Approximate values from a learned model for real and hypothetical materials (not simulated directly):

Task: estimate the ML-HSE06 + spin-orbit coupling result for Al0.75Ga0.25As/Hg0.0625Mg0.9375S on AlAs(001) (remark: this method failed a lab check).
Answer: electron barrier from the first layer into the second -0.23 eV